Machine-learning estimates, not calculations

With ML-predicted HSE06 hybrid DFT, we obtain for a vacant hafnium site complexed with nitrogen at the oxygen position (VHf–NO) in monoclinic HfO2 (space group P21/c) (remark: shallow levels aren't counted) a transition level above valence band (+1/-2) of 2.68 eV.